Estimated by a model fitted to DFT

compound; system; theory; binding energy (Fermi energy at the conduction band edge, > 0 is attractive) [eV]
wurtzite GaN; vacancy–N complex (V_Ga–Nᵢ); ML-hybrid DFT (HSE06); 1.62